Estimates, from a fitted model

# ML-estimated forbidden gap [eV]
CeO2Cl0.0003F0.0039 is 3.29
potassium bismuth selenide (KBi5Se8) is 0.53
Ba2.95Ag0.05GeS5 is 2.90
C0.99N0.01 is 4.60
ruthenium oxide (Ru2O7) is 2.08
Li2Al2GeS6 (No. 9) is 3.81
K4Yb3Sn2Au3Br30 is 1.70
yttrium holmium oxide (Y0.6Ho1.4O3) is 5.34
Ba3Y3SeBr19 is 3.12
K3AsS3 is 2.97
Na4Ir6H6NCl5O2 is 2.24
chromium molybdenum chloride (Cr0.96Mo0.04Cl2) is 3.03
Cs2SnBr4.35Cl1.65 is 3.27
aluminum indium nitride (Al0.86In0.14N) is 4.64
As2Se0.91O2.09 is 2.63
strontium zirconium oxide (Sr2ZrO4) is 5.24
SnSO is 2.41
magnesium thallium niobium oxide (Mg2TlNbO6) is 3.33
SnSe0.03S1.97 is 2.17
LaCdPO is 1.97
rubidium tantalum bismuth sulfide (Rb3Ta2BiS11) is 1.82
SrTi2NiAs2O9 is 2.19
NaSrAsS4 is 2.84
Ba3SeTe2 is 3.14
barium aluminum selenide (Ba5Al2Se8) is 3.01
CsSH (No. 11) is 4.47
barium lanthanum scandium oxide (Ba3LaScO6) is 4.44
sodium aluminum nitride (Na3AlN2) is 2.13
Br6PrRb3 is 4.99
titanium strontium praseodymium oxide (Ti3SrPr2O10) is 3.29
ordered RbIn0.5Ga0.5Se2 is 2.55
Sm0.8Eu1.2SO2 is 2.21